Predictions of a model fitted to DFT (not first-principles results)

Within ML-r2SCAN, Hf2Ta3Mo3Ir4 (space group Pm) is found to have a stiffness matrix element C13 of 170 GPa.